{"compound": "TiCo₂Ga/6H-SiC (0001) interface", "method": "ML-DFT-r2SCAN", "interface energy per unit area [J/m^2]": 2.17}
{"compound": "Pt3Si on AlP(001)", "method": "ML-DFT-r2SCAN", "interface energy per unit area [J/m^2]": 0.17}
{"compound": "WC/AlGaAs₂ (110) interface", "method": "ML-DFT-r2SCAN", "interface energy per unit area [J/m^2]": 2.59}
{"compound": "NiSb/In₂AsP (001) interface", "method": "ML-DFT-r2SCAN", "interface energy per unit area [J/m^2]": 0.80}
{"compound": "La₂Sb/ZnO (000-1) interface", "method": "ML-DFT-r2SCAN", "interface energy per unit area [J/m^2]": -4.70}
{"compound": "Au₂Ga/InGaP₂ (001) interface", "method": "ML-DFT-r2SCAN", "interface energy per unit area [J/m^2]": 0.41}
{"compound": "YPt₃/diamond (001) interface", "method": "ML-DFT-r2SCAN", "interface energy per unit area [J/m^2]": 4.27}
{"compound": "TiRe/Ga₂AsSb (110) interface", "method": "ML-DFT-r2SCAN", "interface energy per unit area [J/m^2]": 0.39}
{"compound": "CuTe/c-BN (110) interface", "method": "ML-DFT-r2SCAN", "interface energy per unit area [J/m^2]": 3.42}
{"compound": "Hf₃Rh₅/ZnSe (110) interface", "method": "ML-DFT-r2SCAN", "interface energy per unit area [J/m^2]": 0.87}
{"compound": "VGe₂/SiGe (110) interface", "method": "ML-DFT-r2SCAN", "interface energy per unit area [J/m^2]": 1.08}
{"compound": "NiGe on Ga2AsP(110)", "method": "ML-DFT-r2SCAN", "interface energy per unit area [J/m^2]": 1.11}
{"compound": "ZrN/In₂AsP (001) interface", "method": "ML-DFT-r2SCAN", "interface energy per unit area [J/m^2]": 1.26}
{"compound": "Rh/GaP (001) interface", "method": "ML-DFT-r2SCAN", "interface energy per unit area [J/m^2]": -0.76}
{"compound": "LaS/Ga₂AsSb (110) interface", "method": "ML-DFT-r2SCAN", "interface energy per unit area [J/m^2]": 0.48}
{"compound": "Y₂In/AlGaAs₂ (001) interface", "method": "ML-DFT-r2SCAN", "interface energy per unit area [J/m^2]": -1.43}
{"compound": "Au3Cu on InAlAs2(001)", "method": "ML-DFT-r2SCAN", "interface energy per unit area [J/m^2]": 0.49}
{"compound": "TaRh3 on AlGaSb2(001)", "method": "ML-DFT-r2SCAN", "interface energy per unit area [J/m^2]": 0.38}
{"compound": "Re/O-terminated diamond (001) interface", "method": "ML-DFT-r2SCAN", "interface energy per unit area [J/m^2]": -0.40}
{"compound": "AuCu3 on Si(110), with segregated Zr", "method": "ML-DFT-r2SCAN", "interface energy per unit area [J/m^2]": 0.48}
{"compound": "TiSi/AlN (000-1) interface", "method": "ML-DFT-r2SCAN", "interface energy per unit area [J/m^2]": 2.26}
{"compound": "Cu₃Se₂/InGaP₂ (001) interface", "method": "ML-DFT-r2SCAN", "interface energy per unit area [J/m^2]": 0.23}
{"compound": "MnSi/β-Ga₂O₃ (100) interface", "method": "ML-DFT-r2SCAN", "interface energy per unit area [J/m^2]": 2.04}
{"compound": "PdGa/c-BN (001) interface", "method": "ML-DFT-r2SCAN", "interface energy per unit area [J/m^2]": 4.83}
{"compound": "Pd/Si (001) interface, with As segregated at the interface", "method": "ML-DFT-r2SCAN", "interface energy per unit area [J/m^2]": -3.31}
{"compound": "ZrTe₃/CdTe (001) interface", "method": "ML-DFT-r2SCAN", "interface energy per unit area [J/m^2]": 0.44}
{"compound": "VNi₂/InGaP₂ (110) interface", "method": "ML-DFT-r2SCAN", "interface energy per unit area [J/m^2]": 0.44}
{"compound": "Tm on GaAs(001)", "method": "ML-DFT-r2SCAN", "interface energy per unit area [J/m^2]": -3.58}
{"compound": "Ag3Sb on InAs(001)", "method": "ML-DFT-r2SCAN", "interface energy per unit area [J/m^2]": 0.53}
{"compound": "Ti₃AlC₂/O-terminated diamond (001) interface", "method": "ML-DFT-r2SCAN", "interface energy per unit area [J/m^2]": -6.61}
{"compound": "PdGa/SiGe (001) interface", "method": "ML-DFT-r2SCAN", "interface energy per unit area [J/m^2]": 0.87}
{"compound": "Mo₃Ge/α-Ga₂O₃ (0001) interface", "method": "ML-DFT-r2SCAN", "interface energy per unit area [J/m^2]": 1.21}